GeSi7O16 (Immm) | ML-DFT (r2SCAN) | effective mass of electrons 0.50 m₀
LiZn₂GaSe₄ (I4̄, no. 82) | ML-r2SCAN+rVV10 | effective mass of electrons 0.180 m₀
MgS6F2 (C2/m) | ML-r2SCAN+rVV10 | effective mass of electrons 0.99 m₀
Ba₄ZrTe₃O₁₂ (I4mm, no. 107) | ML-r2SCAN, without spin-orbit coupling, over all directions | effective mass of electrons 0.62 m₀
Cs₂Cd(VO₃)₂ (R3̄m, no. 166) | ML-DFT (r2SCAN) | effective mass of electrons 6.3 m₀
La₂OSe₂ (Pnma, no. 62) | ML-DFT (r2SCAN) | effective mass of electrons 0.69 m₀
Nd2SiTe5 (P21/c) | ML-DFT (r2SCAN) | effective mass of electrons 0.90 m₀
Y₃Fe₂Ga₃O₁₂ garnet | ML-DFT (r2SCAN) | effective mass of electrons 12.0 m₀
Nd3GaVS7 (P63) | ML-DFT (r2SCAN) | effective mass of electrons 2.9 m₀
BeSiO₃ (P2₁/m, no. 11) | ML-r2SCAN+rVV10 | effective mass of electrons 0.53 m₀
AgCuAsO4 (Pbca) | ML-DFT (r2SCAN) | effective mass of electrons 11.0 m₀
Cs2TiO2S (C2/c) | ML-DFT (r2SCAN) | effective mass of electrons 2.17 m₀
LaYH4O (P-1) | ML-DFT (r2SCAN) | effective mass of electrons 1.31 m₀
BaSnSeS (P6₃mc, no. 186) | ML-r2SCAN+rVV10 | effective mass of electrons 0.35 m₀
Sr9ZnTe8S2 (Fdd2) | ML-r2SCAN+rVV10 | effective mass of electrons 0.46 m₀
Zn2Al4Ge5O18 (Cccm) | ML-r2SCAN+U | effective mass of electrons 0.41 m₀
NaYP₄O₁₂ (P2₁/c, no. 14) | ML-DFT (r2SCAN) | effective mass of electrons 0.55 m₀
KIF₈ (P4/nmm, no. 129) | ML-DFT (r2SCAN) | effective mass of electrons 1.24 m₀
ScYWO₆ (P3̄1c, no. 163) | ML-DFT (r2SCAN) | effective mass of electrons 2.28 m₀
BaAg2TiS4 (I222) | ML-DFT (r2SCAN) | effective mass of electrons 1.42 m₀
Cs4B9S9 (P21/c) | ML-DFT (r2SCAN) | effective mass of electrons 2.15 m₀
Cu₂WMoO₈ (P1̄, no. 2) | ML-DFT (r2SCAN) | effective mass of electrons 5.4 m₀
Fr₄Na₂AlInCl₁₂ (P1̄, no. 2) | ML-r2SCAN+rVV10 | effective mass of electrons 0.75 m₀
Cs₃Bi₂(AsO₄)₃ (C2/c, no. 15) | ML-DFT (r2SCAN) | effective mass of electrons 1.06 m₀
CsBaNdGe₃O₉ (P2₁2₁2₁, no. 19) | ML-DFT (r2SCAN) | effective mass of electrons 0.45 m₀
MgZn₂O₃ (P6₃mc, no. 186) | ML-DFT (r2SCAN) | effective mass of electrons 0.276 m₀
Cs₂NaAcBr₆ (Cmm2, no. 35) | ML-r2SCAN+rVV10 | effective mass of electrons 0.43 m₀
PbAc2Br8 (C2/m) | ML-r2SCAN+rVV10 | effective mass of electrons 1.29 m₀
Cs₄Ca₃I₁₀ (I4/mmm, no. 139) | ML-r2SCAN+rVV10 | effective mass of electrons 0.62 m₀
Rb3YSc8Ge3Se21 (C2/m) | ML-r2SCAN+rVV10 | effective mass of electrons 0.79 m₀
thallium cobalt trichloride (TlCoCl₃) (P6₃/mmc, no. 194) | ML-r2SCAN+U | effective mass of electrons 20.9 m₀
Mn₃TiO₆ (P1, no. 1) | ML-DFT (r2SCAN) | effective mass of electrons 2.62 m₀